Task: estimate the ML-r2SCAN with HSE06 band edges result for NbZn3 in contact with InAlAs2(001) (remark: this method failed a lab check).
Answer: n-type Schottky barrier height 0.6 eV

Q: What does ML-r2SCAN with HSE06 band edges give for NiAl on Si(001) (remark: this method failed a lab check)?
A: The n-type Schottky barrier height is 0.5 eV.

Task: estimate the ML-r2SCAN with HSE06 band edges result for PdZn on AlN(000-1) (remark: this method failed a lab check).
Answer: n-type Schottky barrier height 3.5 eV

Q: What does ML-r2SCAN with HSE06 band edges give for ScZn12 in contact with H-terminated diamond(100) (remark: this method failed a lab check)?
A: The n-type Schottky barrier height is 4.9 eV.